| crystal | symmetry | case | theory | median phonon mean free path for heat conduction [nm] |
|---|---|---|---|---|
| BaAl2Te2S2 | C2221 | at 300 K | ML-r²SCAN+rVV10 | 15.1 |
| Nd3MnAlS7 | P63 | at 300 K | ML-DFT (r2SCAN) | 48 |
| Mg$_{3}$Hf$_{2}$O$_{3}$S$_{4}$ | P6$_{3}$, No. 173 | temp. 300 K | ML-DFT (r2SCAN) | 29.3 |
| GaAl3Te6 | C2/c | at 300 K | ML-r²SCAN+rVV10 | 40 |